ML-r2SCAN and r2SCAN+rVV10 gives ScPS4 (space group I41/acd) an electronic dielectric constant of 5.96.
ML-HSE predicts that Al2Sn3N2O7 (space group Pm) has an electronic dielectric constant of 4.07.
ML-r²SCAN gives Ag23S8Br8Cl (space group P-1) an ε∞ (r2SCAN) of 6.81.
ML-r²SCAN gives NaIO3 (space group Pmn21) an ε∞ (r2SCAN) of 3.21.
ML-HSE predicts that AgMgHP2O7 (space group P-1) has an electronic dielectric constant of 2.72.
ML-r²SCAN predicts that Cs2K2Sn3PdSe7 (space group I4/mcm) has an ε∞ (r2SCAN) of 5.63.
ML-HSE predicts that La2Hf2IrSeO12 (space group Cc) has an electronic dielectric constant of 4.47.
ML-r2SCANh gives LaZrSbO6 (space group P312) an electronic dielectric constant of 3.72.
ML-r2SCAN+rVV10 and HSE06 gives SrCaMnSi4Se9 (space group P-1) an electronic dielectric constant of 5.97.
ML-r²SCAN predicts that AlF3 (space group R-3c) has an electronic dielectric constant of 1.94.
ML-r2SCANh gives ScGa7Sb8 (space group F-43m) an electronic dielectric constant of 13.7.
ML-HSE predicts that Cs2Gd3H3Se3O16 (space group P21/c) has an electronic dielectric constant of 2.85.
ML-HSEsol predicts that BaHf2SnSe6 (space group Pmn21) has an electronic dielectric constant of 9.0.
ML-r²SCAN predicts that Na4MgAlAs3 (space group P21/c) has an ε∞ (r2SCAN) of 6.83.
ML-r2SCAN and r2SCAN+rVV10 predicts that Ag2BeSnS4 (space group I-4) has an electronic dielectric constant of 6.64.
ML-r²SCAN predicts that Rb2Ca2Zn2Ge2O9 (space group P21/c) has an electronic dielectric constant of 3.07.